Learned estimates of DFT results for possibly hypothetical materials (not simulated directly)

Calculations on the junction between LaGaxSc1−xO3 (x = 0.75) and LaxY1−xLuO3 (x = 0.5), pseudomorphic on SrTiO3(001) with an ML model of a dielectric-dependent hybrid + spin-orbit coupling (remark: this method failed a lab check) yield a ΔEv (LaGa0.75Sc0.25O3 relative to La0.5Y0.5LuO3) of -0.59 eV.

With an ML model of a dielectric-dependent hybrid + spin-orbit coupling, we obtain for β-Al1.25Ga0.75O3/β-Al0.75Ga1.25O3 on β-Ga2O3(−201) (remark: this method failed a lab check) a ΔEv (β-Al1.25Ga0.75O3 relative to β-Al0.75Ga1.25O3) of -0.16 eV.

Calculations on the junction between SrxPb1−xSnO3 (x = 0.5) and BaxSr1−xZrO3 (x = 0.5), pseudomorphic on PbZr0.5Hf0.5O3(001) with an ML model of a dielectric-dependent hybrid + spin-orbit coupling (remark: this method failed a lab check) yield a ΔEv (Sr0.5Pb0.5SnO3 relative to Ba0.5Sr0.5ZrO3) of 0.82 eV.

With an ML model of a dielectric-dependent hybrid + spin-orbit coupling, we obtain for La0.5Y0.5ScO3/KTaO3 on SrTiO3(001) (remark: this method failed a lab check) a ΔEv (La0.5Y0.5ScO3 relative to KTaO3) of 0.22 eV.

Calculations on the junction between β-(AlxGa1−x)2O3 (x = 0.375) and β-Y2O3, pseudomorphic on β-Ga2O3(001) with an ML model of a dielectric-dependent hybrid + spin-orbit coupling (remark: this method failed a lab check) yield a ΔEv (β-Al0.75Ga1.25O3 relative to β-Y2O3) of 0.01 eV.

Calculations on the junction between NaTaO3 and BaZrxSn1−xO3 (x = 0.75), pseudomorphic on BaSnO3(001) with an ML model of a dielectric-dependent hybrid + spin-orbit coupling (remark: this method failed a lab check) yield a ΔEv (NaTaO3 relative to BaZr0.75Sn0.25O3) of 0.46 eV.

Calculations on PbSnO3/K0.5Na0.5Nb0.5Sb0.5O3 on YGa0.25Lu0.75O3(001) with an ML model of a dielectric-dependent hybrid + spin-orbit coupling (remark: this method failed a lab check) yield a ΔEv (PbSnO3 relative to K0.5Na0.5Nb0.5Sb0.5O3) of 0.86 eV.

Calculations on the junction between SrSnO3 and PbHfO3, pseudomorphic on YScO3(001) with an ML model of a dielectric-dependent hybrid + spin-orbit coupling (remark: this method failed a lab check) yield a ΔEv (SrSnO3 relative to PbHfO3) of -1.52 eV.

Calculations on the junction between Sr0.5Ca0.5Zr0.75Hf0.25O3 and BaTiO3, pseudomorphic on YSc0.25In0.75O3(001) with an ML model of a dielectric-dependent hybrid + spin-orbit coupling (remark: this method failed a lab check) yield a ΔEv (Sr0.5Ca0.5Zr0.75Hf0.25O3 relative to BaTiO3) of -0.89 eV.

With an ML model of a dielectric-dependent hybrid + spin-orbit coupling, we obtain for the junction between β-(AlxIn1−x)2O3 (x = 0.75) and β-Al0.5In0.25Ga1.25O3, pseudomorphic on β-Al0.5Ga1.5O3(001) (remark: this method failed a lab check) a ΔEv (β-Al1.5In0.5O3 relative to β-Al0.5In0.25Ga1.25O3) of -0.30 eV.

With an ML model of a dielectric-dependent hybrid + spin-orbit coupling, we obtain for the junction between CaTiO3 and CaZrxTi1−xO3 (x = 0.5), pseudomorphic on KNbO3(001) (remark: this method failed a lab check) a ΔEv (CaTiO3 relative to CaZr0.5Ti0.5O3) of 0.40 eV.

With an ML model of a dielectric-dependent hybrid + spin-orbit coupling, we obtain for the junction between LaInO3 and BaSnO3, pseudomorphic on SrZr0.25Ti0.75O3(001) (remark: this method failed a lab check) a ΔEv (LaInO3 relative to BaSnO3) of 0.86 eV.

With an ML model of a dielectric-dependent hybrid + spin-orbit coupling, we obtain for the junction between Na0.5Ag0.5Ta0.5Nb0.5O3 and LaAlO3, pseudomorphic on K0.5Na0.5Ta0.5Nb0.5O3(001) (remark: this method failed a lab check) a ΔEv (Na0.5Ag0.5Ta0.5Nb0.5O3 relative to LaAlO3) of 0.50 eV.

Calculations on the junction between β-AlxIn1−xGaO3 (x = 0.5) and β-(AlxGa1−x)2O3 (x = 0.625), pseudomorphic on β-AlIn0.5Ga0.5O3(−201) with an ML model of a dielectric-dependent hybrid + spin-orbit coupling (remark: this method failed a lab check) yield a ΔEv (β-Al0.5In0.5GaO3 relative to β-Al1.25Ga0.75O3) of 0.59 eV.

With an ML model of a dielectric-dependent hybrid + spin-orbit coupling, we obtain for PbTiO3/YSc0.5Lu0.5O3 on NdScO3(001) (remark: this method failed a lab check) a ΔEv (PbTiO3 relative to YSc0.5Lu0.5O3) of 0.86 eV.

Calculations on the junction between KNbO3 and La0.5Y0.5Al0.25Sc0.75O3, pseudomorphic on Ba0.5Pb0.5Zr0.5Ge0.5O3(001) with an ML model of a dielectric-dependent hybrid + spin-orbit coupling (remark: this method failed a lab check) yield a ΔEv (KNbO3 relative to La0.5Y0.5Al0.25Sc0.75O3) of 0.26 eV.

With an ML model of a dielectric-dependent hybrid + spin-orbit coupling, we obtain for the junction between AgNbO3 and PbSnO3, pseudomorphic on SrTiO3(001) (remark: this method failed a lab check) a ΔEv (AgNbO3 relative to PbSnO3) of 0.34 eV.

With an ML model of a dielectric-dependent hybrid + spin-orbit coupling, we obtain for PbGeO3/LaAl0.25Ga0.75O3 on SrTiO3(001) (remark: this method failed a lab check) a ΔEv (PbGeO3 relative to LaAl0.25Ga0.75O3) of 0.80 eV.

Calculations on the junction between La0.5Bi0.5Al0.25Sc0.75O3 and Sr0.5Pb0.5Hf0.75Ge0.25O3, pseudomorphic on BiAl0.75Sc0.25O3(001) with an ML model of a dielectric-dependent hybrid + spin-orbit coupling (remark: this method failed a lab check) yield a ΔEv (La0.5Bi0.5Al0.25Sc0.75O3 relative to Sr0.5Pb0.5Hf0.75Ge0.25O3) of 0.08 eV.

With an ML model of a dielectric-dependent hybrid + spin-orbit coupling, we obtain for the junction between SrZrxHf1−xO3 (x = 0.25) and SrxCa1−xZrO3 (x = 0.5), pseudomorphic on BaSn0.5Ti0.5O3(001) (remark: this method failed a lab check) a ΔEv (SrZr0.25Hf0.75O3 relative to Sr0.5Ca0.5ZrO3) of 0.02 eV.

Calculations on La0.5Bi0.5ScO3/CaSnO3 on Ba0.5Sr0.5TiO3(001) with an ML model of a dielectric-dependent hybrid + spin-orbit coupling (remark: this method failed a lab check) yield a ΔEv (La0.5Bi0.5ScO3 relative to CaSnO3) of 1.69 eV.

With an ML model of a dielectric-dependent hybrid + spin-orbit coupling, we obtain for the junction between NaTaxNb1−xO3 (x = 0.25) and SrTiO3, pseudomorphic on CaHfO3(001) (remark: this method failed a lab check) a ΔEv (NaTa0.25Nb0.75O3 relative to SrTiO3) of -0.20 eV.

Calculations on β-Al0.75In0.25GaO3/β-Al0.5Ga1.5O3 on β-Ga2O3(010) with an ML model of a dielectric-dependent hybrid + spin-orbit coupling (remark: this method failed a lab check) yield a ΔEv (β-Al0.75In0.25GaO3 relative to β-Al0.5Ga1.5O3) of -0.06 eV.

Calculations on the junction between β-AlGaO3 and β-Al1.5In0.25Ga0.25O3, pseudomorphic on β-Sc2O3(001) with an ML model of a dielectric-dependent hybrid + spin-orbit coupling (remark: this method failed a lab check) yield a ΔEv (β-AlGaO3 relative to β-Al1.5In0.25Ga0.25O3) of 0.20 eV.